Surrogate-model predictions

Q: What does ML-estimated HSE06 give for interstitial manganese adjacent to hafnium-site sodium in baddeleyite-type HfO2 (remark: shallow levels aren't counted)?
A: The transition level above valence band (+3/+2) is 0.79 eV.